{"formula": "Ba8Mn8O21", "sg": "Pm", "xc": "ML-r²SCAN+U and HSE06", "static permittivity": 17.7}
{"formula": "CaGa4O7", "sg": "C2/c", "xc": "ML-r²SCANh", "static permittivity": 8.9}
{"formula": "Rb2Sr3I8", "sg": "R-3m", "xc": "ML-r2SCAN", "static permittivity": 5.38}
{"formula": "Li2Y2Ti5SiO16", "sg": "I4/mmm", "xc": "ML-r2SCAN", "static permittivity": 43.3}
{"formula": "CdGa2Cl8", "sg": "C2/m", "xc": "ML-r²SCAN and r²SCAN+rVV10", "static permittivity": 5.19}
{"formula": "TlCrVCl6", "sg": "P-31c", "xc": "ML-r²SCAN+U+rVV10 and HSE06", "static permittivity": 7.2}
{"formula": "Mn8Be6Si3Ge3Te2O24", "sg": "P-1", "xc": "ML-r²SCAN+U and HSE06", "static permittivity": 8.5}
{"formula": "Sr3P3N7", "sg": "P6_222", "xc": "ML-r2SCAN", "static permittivity": 11.6}